These calculated values have been blurred a little, so none is exact

alpha-aluminium oxide, Ge–N defect pair (Ge_Al–N_O) by approximate HSE → transition level above valence band (0/-2) 6.34 eV